{"formula": "GaIr2La2", "sg": "#15", "xc": "ML-DFT-r2SCAN", "plasma frequency [eV]": 2.19}
{"formula": "FeMnNi", "sg": "#74", "xc": "ML-DFT-r2SCAN", "plasma frequency [eV]": 3.98}
{"formula": "TiW3", "sg": "#225", "xc": "ML-DFT-r2SCAN", "plasma frequency [eV]": 7.25}
{"formula": "Cu2HfO8Sb", "sg": "#65", "xc": "ML-r2SCAN+U", "plasma frequency [eV]": 1.66}
{"formula": "LiPo4Te3", "sg": "#71", "xc": "ML-r2SCAN+rVV10", "plasma frequency [eV]": 7.39}
{"formula": "Hf3IrN", "sg": "Cmcm", "xc": "ML-DFT-r2SCAN", "plasma frequency [eV]": 3.12}
{"formula": "Ca2TiZn3", "sg": "#123", "xc": "ML-DFT-r2SCAN", "plasma frequency [eV]": 3.63}
{"formula": "GeNpSiTe2Th", "sg": "#119", "xc": "ML-r2SCAN+rVV10", "plasma frequency [eV]": 2.75}
{"formula": "BaCuGa", "sg": "P213", "xc": "ML-DFT-r2SCAN", "plasma frequency [eV]": 1.84}
{"formula": "La2Pt2RuZn", "sg": "#6", "xc": "ML-DFT-r2SCAN", "plasma frequency [eV]": 2.48}
{"formula": "Ge4AuS2", "sg": "Cmcm", "xc": "ML-DFT-r2SCAN", "plasma frequency [eV]": 2.70}
{"formula": "Sc5Ta2Nb3Ge10", "sg": "P4/nmm", "xc": "ML-DFT-r2SCAN", "plasma frequency [eV]": 2.53}
{"formula": "AsPd15Sb6Se8Ta3", "sg": "#157", "xc": "ML-DFT-r2SCAN", "plasma frequency [eV]": 2.49}
{"formula": "Fe5Mg4Ta", "sg": "#8", "xc": "ML-DFT-r2SCAN", "plasma frequency [eV]": 2.57}
{"formula": "AsMgAg4Al2", "sg": "R-3m", "xc": "ML-DFT-r2SCAN", "plasma frequency [eV]": 5.84}
{"formula": "CaCu6Hf3In3", "sg": "#164", "xc": "ML-DFT-r2SCAN", "plasma frequency [eV]": 3.12}
{"formula": "MgZnBi2", "sg": "Pnma", "xc": "ML-DFT-r2SCAN", "plasma frequency [eV]": 2.27}
{"formula": "RbAg4Au7", "sg": "Immm", "xc": "ML-r2SCAN+rVV10", "plasma frequency [eV]": 5.50}
{"formula": "Y2MgHf3As6", "sg": "P-3m1", "xc": "ML-DFT-r2SCAN", "plasma frequency [eV]": 3.58}
{"formula": "FeNi3Ti8", "sg": "#123", "xc": "ML-DFT-r2SCAN", "plasma frequency [eV]": 3.69}
{"formula": "Ca2Ga4Ni2Pt3", "sg": "#69", "xc": "ML-DFT-r2SCAN", "plasma frequency [eV]": 3.69}
{"formula": "Mo4PdTa5", "sg": "#123", "xc": "ML-DFT-r2SCAN", "plasma frequency [eV]": 4.74}
{"formula": "LuGaSb2", "sg": "C2221", "xc": "ML-DFT-r2SCAN", "plasma energy in r2SCAN [eV]": 3.69}
{"formula": "ZrV2Ga2As2W18", "sg": "P4/nmm", "xc": "ML-DFT-r2SCAN", "plasma frequency [eV]": 3.79}
{"formula": "Ga3Cu4Au2", "sg": "C2/m", "xc": "ML-DFT-r2SCAN", "plasma frequency [eV]": 6.75}
{"formula": "CrSb2Te8", "sg": "#12", "xc": "ML-DFT-r2SCAN", "plasma frequency [eV]": 2.61}
{"formula": "GaNi3Zn2", "sg": "#204", "xc": "ML-DFT-r2SCAN", "plasma frequency [eV]": 5.58}
{"formula": "Zr6IrAg", "sg": "Pm-3", "xc": "ML-DFT-r2SCAN", "plasma frequency [eV]": 3.33}
{"formula": "Au10In3Ni12Pt5", "sg": "#123", "xc": "ML-DFT-r2SCAN", "plasma frequency [eV]": 4.32}
{"formula": "Ag2Ca3Ga3Y", "sg": "#160", "xc": "ML-DFT-r2SCAN", "plasma frequency [eV]": 3.27}
{"formula": "Al7Ca2Cu", "sg": "#115", "xc": "ML-DFT-r2SCAN", "plasma frequency [eV]": 4.21}
{"formula": "NiPdRh", "sg": "#63", "xc": "ML-DFT-r2SCAN", "plasma frequency [eV]": 5.52}